Surrogate-model predictions

When Mg substituting for Si paired with an extra, interstitial Ni atom in 4H-SiC in P63mc is calculated with ML-estimated HSE06 (remark: shallow levels aren't counted), the ε(-1/-2) referenced to the valence band edge is 2.17 eV.